A fitted model's guesses for real and hypothetical materials (not simulated directly).

We ran ML-r²SCAN+rVV10 on Be9CdSiW3N14 (Cc) and found that its bulk modulus is 196 GPa.

When ordered Si6.5Ge0.5F10 (P-1) is calculated with ML-r²SCAN+rVV10, the hole mass is 2.7 m_e.

When amorphous (In2O3)0.316(ZnO)0.434(SiO2)0.25 is calculated with ML-r²SCAN+rVV10 (remark: a learned potential made the glass), the Young's modulus is 95 GPa.

We ran an ML model of the study of adsorption in HSE06+D4 (starting from r²SCAN+rVV10's structures) on the (110) surface plane of Zn2NiF6 (P42/mnm) and found that its adsorption energy of CO by HSE06+D4 is -0.6 eV.

We ran ML-r2SCAN on ZrNb2Si2 (P4/mbm) and found that its plasma frequency is 2.6 eV.

We ran ML-r2SCAN on the neutral scandium vacancy in SrSc4Ni5 (P4/mmm) (Sc-rich limit) and found that its formation energy is 2.5 eV.

When the (02-21) surface plane of V2NCo (R-3m) is calculated with ML-r2SCAN, the work function is 4.0 eV.

When amorphous (SiO2)0.55(MgO)0.45 is calculated with ML-r²SCAN+rVV10 (remark: a learned potential made the glass), the density is 2.7 g/cm³.

We ran ML-r²SCAN with HSE06 band edges on the cesium vacancy in Cs2Ta3ReO12 (P4332) (remark: further charges may be stable) and found that its transition level above valence band (+1/0) is 0.8 eV.

We ran ML-r2SCAN on the (11-22) surface of Hf3Zr3AlSb2 (P-62m) and found that its surface energy is 1.7 J/m2.

We ran ML-r²SCAN+rVV10 on amorphous (Sc2O3)0.379(ZrO2)0.621 (remark: a learned potential made the glass) and found that its density is 4.7 g/cm³.

When Ta7Se4S9 (R-3) is calculated with ML-r²SCAN+rVV10, the formation energy is -1.1 eV/atom.